Estimated by a model fitted to DFT

1. In2O3 (space group Ia-3), Fe migration by the interstitial mechanism, bixbyite, charge +1: ML-predicted r2SCAN migration barrier 0.61 eV
2. HfO2 (space group P21/c), vanadium migration by the interstitial mechanism, monoclinic, charge +5: ML-HSE06 migration barrier 2.2 eV
3. monoclinic ordered Hf$_{0.5}$Zr$_{0.5}$O$_2$ (space group Pc, #7), defect pair of Zr-site Na and Zr-site Y, atomically ordered alloy: ML-HSE06 (remark: shallow levels aren't counted) transition level below conduction band (-1/-2) 4.32 eV
4. cubic carbon (space group Fd$\bar{3}$m, #227), defect pair of H in an interstitial position and Li in an interstitial position: ML-estimated HSE06 binding energy (positive if they attract) (H_i(-1) + Li_i(+1) → H_i–Li_i(0)) 3.09 eV
5. zinc-blende boron nitride, defect pair of B-site As and B-site Hf: estimated HSE06 (remark: shallow levels aren't counted) transition level above valence band (+1/0) 4.46 eV
6. silicon, defect pair of substitutional Pt and Mn in an interstitial position: ML-HSE06 (remark: shallow levels aren't counted) transition level above valence band (0/-1) 0.95 eV
7. gallium(III) nitride, defect pair of N-site Cl and Cu in an interstitial position: estimated HSE06 binding energy (positive if they attract) (Cl_N(+2) + Cu_i(+1) → Cl_N–Cu_i(+3)) -0.76 eV
8. β-gallium(III) oxide, defect pair of Ga-site Sn and Li in an interstitial position: ML-estimated HSE06 binding energy (positive if they attract) (between neutral defects) -0.27 eV
9. alpha-quartz SiO2 (space group P3221), Nb on Si's site next to S on O's site: ML-HSE06 binding energy (positive if they attract) (Fermi level at the valence band's top) -0.16 eV
10. 4H-silicon carbide, defect pair of Si-site Se and antisite Si on the C sublattice: ML-HSE06 binding energy (positive if they attract) (Fermi level at mid-gap) 0.98 eV
11. Si2N2O (space group Cmc21), S on N's site next to a vacancy of N: ML-predicted HSE06 binding energy (positive if they attract) (S_N(+1) + v_N(0) → S_N–v_N(+1)) 0.47 eV
12. cubic Sc2O3 (space group Ia-3), Li on Sc's site next to S on O's site: ML-HSE06 (remark: shallow levels aren't counted) transition level below conduction band (+4/+2) 4.71 eV
13. germanium, defect pair of substitutional B and substitutional Zn: estimated HSE06 binding energy (positive if they attract) (B_Ge(-1) + Zn_Ge(-2) → B_Ge–Zn_Ge(-3)) -0.6 eV
14. rutile GeO2 (space group P42/mnm), Zn on Ge's site next to interstitial H: estimated HSE06 binding energy (positive if they attract) (Zn_Ge(-2) + H_i(+1) → Zn_Ge–H_i(-1)) 1.33 eV
15. m-zirconium dioxide, defect pair of Zr-site As and Zr-site In: surrogate HSE06 (remark: shallow levels aren't counted) transition level above valence band (+2/+1) 0.35 eV
16. antiferrodistortive STO, defect pair of Sr-site Re and vanadium in an interstitial position: estimated HSE06 binding energy (positive if they attract) (Re_Sr(+2) + vanadium_i(+1) → Re_Sr–vanadium_i(+3)) 0.81 eV
17. aluminum nitride, defect pair of a missing Al atom and K in an interstitial position: surrogate HSE06 binding energy (positive if they attract) (Fermi level at the valence band's top) 0.62 eV
18. rutile titania, defect pair of Ti-site W and Ti-site Zr: ML-HSE06 (remark: shallow levels aren't counted) transition level above valence band (0/-1) 3.33 eV
19. tetragonal hafnium orthosilicate (space group I4$_1$/amd, #141), Ru diffusing interstitially, zircon-type, neutral charge state: ML-estimated HSE06 migration barrier 0.84 eV
20. magnesia, Cu diffusing interstitially, 2+ charge state: surrogate r2SCAN migration barrier 0.63 eV
21. 2H-tungsten diselenide, defect pair of W-site Nb and K in an interstitial position: ML-HSE06 binding energy (positive if they attract) (between neutral defects) 1.84 eV
22. gallium antimonide, defect pair of Ga-site Mo and Cr in an interstitial position: ML-HSE06 binding energy (positive if they attract) (Mo_Ga(0) + Cr_i(+1) → Mo_Ga–Cr_i(+1)) 0.61 eV
23. GaP (space group F-43m), Mo migration by the interstitial mechanism, zinc-blende, charge +3: surrogate HSE06 migration barrier 1.92 eV
24. cadmium telluride, diffusion of the O$_{Te}$-v$_{Te}$ complex, 2+ charge state: ML-r2SCAN migration barrier 1.23 eV
25. Cu2O (space group Pn-3m), Ba on Cu's site next to Zr on Cu's site: ML-HSE06 binding energy (positive if they attract) (Ba_Cu(+1) + Zr_Cu(-1) → Ba_Cu–Zr_Cu(0)) 0.65 eV
26. β-silicon nitride, defect pair of Si-site Nb and Si-site Ti: ML-HSE06 (remark: shallow levels aren't counted) transition level above valence band (-1/-2) 4.78 eV
27. 2H-tungsten disulphide (space group P6$_3$/mmc, #194), defect pair of W-site Al and S-site O: ML-predicted HSE06 (remark: shallow levels aren't counted) transition level above valence band (-1/-2) 0.62 eV
28. θ-Al2O3 (space group C2/m), Ca on Al's site next to a vacancy of Al: ML-estimated HSE06 (remark: shallow levels aren't counted) transition level above valence band (-1/-2) 1.82 eV
29. rhombohedral perovskite LAO, defect pair of O-site N and La-site Sc: ML-estimated HSE06 binding energy (positive if they attract) (N_O(+3) + Sc_La(0) → N_O–Sc_La(+3)) 0.75 eV
30. zinc-blende Si$_{0.5}$Ge$_{0.5}$, defect pair of Fe in an interstitial position and Na in an interstitial position, atomically ordered alloy: surrogate HSE06 binding energy (positive if they attract) (Fe_i(0) + Na_i(+1) → Fe_i–Na_i(+1)) 0.18 eV
31. zinc-blende GaAs (space group F-43m), Y on Ga's site next to interstitial H: surrogate HSE06 binding energy (positive if they attract) (Fermi level at the valence band's top) 0.3 eV
32. fluorite calcium fluoride, defect pair of Ca-site Hf and Ca-site Sc: ML-estimated HSE06 binding energy (positive if they attract) (Fermi level at the conduction band's bottom) 0.2 eV